Machine-learning estimates for real and hypothetical materials (not calculations).

Compound	Method	Interface dipole potential [eV]
F-43m InP(110) with a P6₃/mmc Cr₂AlC(10-10) overlayer	ML-r2SCAN+rVV10	-0.1